Machine-learning estimates, not calculations

GaAs (F-43m), Te migration by the vacancy mechanism, zinc-blende, on As's site, paired with a vacancy of As, charge -4 / ML-predicted r2SCAN / hopping barrier for long-range diffusion 3.24 eV
Si, Sb(i) with charge 0, diamond-cubic / surrogate r2SCAN / diffusion barrier 0.71 eV